Wherever a method is named below, the value is a machine-learned estimate of what it would give, not a calculation or measurement. Some random noise has been added.

The surrogate HSE06 data give the E_b (neutral defects, energy cost of separating the pair) for the Ag_i–V_Zn complex in ZnGaInO4 (No. 10, alloy in an ordered configuration) as 5.39 eV.
For the association energy (neutral pair from neutral constituents, isolated defects minus complex) for Na in an interstitial position adjacent to substitutional Bi on the Sb site (Na_i–Bi_Sb) in gallium(III) antimonide-I, the surrogate HSE06 value is about 0.8 eV.
Q: What is the surrogate HSE06 E_bind (neutral defects, energy cost of separating the pair) for a Mg–Sc defect pair (Mg_Si–Sc_Si) in alpha-quartz silicon dioxide (#154)? A: about 1.59 eV.
The surrogate HSE06 number for the defect-pair binding energy (all species neutral, positive for attraction) of the Ta_Mo substitutional defect with one Mg atom in place of a host Mo atom as its nearest neighbour in 1L-MoSe₂ is about 0.9 eV.
Evaluating the pairing energy (neutral pair from neutral constituents, > 0 is attractive) for the La_Sn–Cu_i pair in α-SnO with surrogate HSE06 gives 0.5 eV.
